# ML estimates for real and hypothetical materials (not simulated directly)

formula; space group; case; functional; result
Al8SbP7; F-43m; (110) surface; ML-RPBE; nitrogen adsorption energy calculated with the RPBE functional 0.74 eV
AuTaB4; Immm, No. 71; (013) slab; ML-PBEsol; surface energy γ 1.61 J/m2